Surrogate-model predictions

According to ML-r2SCAN+rVV10, zinc(0001)/polar orthorhombic hafnia-structured zirconia(210) (remark: this method failed a lab check: a work of adhesion's change between two substrates) has a work of separation of 0.84 J/m². At the ML-r2SCAN+rVV10 level, cubic lanthanum phosphide (100)/tetragonal hafnium germanate (001) shows a work of separation of 0.86 J/m².